ML-DFT (r2SCAN) predicts that TiMnGa (space group Imma) has a B0 of 100 GPa.
ML-r²SCAN+rVV10 gives Nb₂AlC(0001) [P6₃/mmc] on Ta₂O₅(110) [C2/c] (remark: this method failed a lab check) an ideal work of separation of 2.19 J m⁻².
ML-DFT (r2SCAN) predicts that Au2ZrZn (space group Fm-3m) has a B0 of 146 GPa.
ML-r²SCAN+rVV10 with HSE06 band edges predicts that Pb incorporated on the Mg sublattice (PbMg) in InMg₂AgSe₄ (space group I4̄2m, No. 121) (remark: further charges may be stable) has a (0/-) level relative to the valence band maximum of 2.27 eV.